# Properties predicted by machine learning for real and hypothetical materials (not first-principles results)

Within ML-r2SCAN, YAuGa (P$\bar{6}$2m) is found to have a daylight through a 10 nm film of 22.5 %.

Within ML-r2SCAN, Sc$_5$Zn$_4$Ga (P4/mmm) is found to have a daylight through a 10 nm film of 25.7 %.

Within ML-r2SCAN, Co3Ga (Imm2) is found to have a daylight through a 10 nm film of 22.9 %.

Within ML-r2SCAN, CaCu$_2$Al$_3$ (Cmcm) is found to have a daylight through a 10 nm film of 15.3 %.

Within ML-r2SCAN, WMnRh$_6$ (P$\bar{6}$m2) is found to have a daylight through a 10 nm film of 8.8 %.

Within ML-r²SCAN+rVV10, La$_8$AsP$_3$Rb$_4$ (R$\bar{3}$m) is found to have a daylight through a 10 nm film of 57.7 %.

Within ML-r2SCAN, K$_2$YPd$_6$Pt$_{12}$Au$_{18}$ (P6$_3$/mmc) is found to have a daylight through a 10 nm film of 26.4 %.

Within ML-r²SCAN+rVV10, BaAlAs (P6$_3$/mmc) is found to have a daylight through a 10 nm film of 44.7 %.

La$_4$SbAgSe$_2$ (Imma) was studied in ML-r²SCAN+rVV10, where its daylight through a 10 nm film equals 56.4 %.

Fe$_2$Co$_5$Cu$_3$H$_6$ (P$\bar{3}$m1) was studied in ML-r2SCAN, where its daylight through a 10 nm film equals 26.8 %.

Within ML-r2SCAN, Mg2Rh3Sn2 (R-3m) is found to have a daylight through a 10 nm film of 33.3 %.

Within ML-r2SCAN, ZnCaAg$_2$ (Fm$\bar{3}$m) is found to have a daylight through a 10 nm film of 42.3 %.

Within ML-r2SCAN, ZrTi$_3$As$_2$P$_2$ (Amm2) is found to have a daylight through a 10 nm film of 26.7 %.

Within ML-r2SCAN, Mg$_5$Zn$_2$Pd$_3$Au$_4$ (P3m1) is found to have a daylight through a 10 nm film of 40.2 %.

Within ML-r2SCAN, Ti$_4$GeZn (P4/mmm) is found to have a daylight through a 10 nm film of 21.9 %.

LaPd$_5$Ga$_7$ (Imm2) was studied in ML-r2SCAN, where its daylight through a 10 nm film equals 25.1 %.

ZrCu3P3Pd12 (F222) was studied in ML-r2SCAN, where its daylight through a 10 nm film equals 24.6 %.

Within ML-r2SCAN, SnAu2Ag2Ga2 (R-3m) is found to have a daylight through a 10 nm film of 22.4 %.

InRhTe$_2$ (Immm) was studied in ML-r²SCAN+rVV10, where its daylight through a 10 nm film equals 24.5 %.

Within ML-r2SCAN, Sr2Au6Ni (Fm-3m) is found to have a daylight through a 10 nm film of 30.6 %.

Y3Al11 (Immm) was studied in ML-r2SCAN, where its daylight through a 10 nm film equals 13.9 %.

Within ML-r2SCAN, Ca$_3$Ta$_2$Cu$_9$P$_3$Pt$_{16}$ (I4mm) is found to have a daylight through a 10 nm film of 20.2 %.

Within ML-r2SCAN, BaIr3Si2 (P6/mmm) is found to have a daylight through a 10 nm film of 31.1 %.

Within ML-r2SCAN, Zn$_8$Al (Cc) is found to have a daylight through a 10 nm film of 10.9 %.

YZn$_5$Au (Cmcm) was studied in ML-r2SCAN, where its daylight through a 10 nm film equals 19.6 %.

ScCa2Au8 (C2/m) was studied in ML-r2SCAN, where its daylight through a 10 nm film equals 30.5 %.

Mg$_2$Zn$_4$Sn$_2$Hg$_3$Au$_4$ (P4/mmm) was studied in ML-r²SCAN+rVV10, where its daylight through a 10 nm film equals 19.8 %.

Within ML-r2SCAN, ordered Sr$_{0.2}$Ba$_{0.8}$Sn (P4/mmm) is found to have a daylight through a 10 nm film of 38.8 %.

Ge$_3$As$_2$Se$_3$ (R3m) was studied in ML-r²SCAN+rVV10, where its daylight through a 10 nm film equals 29.9 %.

Ca2PtPd (P21/m) was studied in ML-r2SCAN, where its daylight through a 10 nm film equals 34.6 %.

Sr$_4$Hf$_3$Cu$_2$Pt$_{15}$ (C2/c) was studied in ML-r2SCAN, where its daylight through a 10 nm film equals 21.9 %.

CaCuPt (F$\bar{4}$3m) was studied in ML-r²SCAN+rVV10, where its daylight through a 10 nm film equals 28.5 %.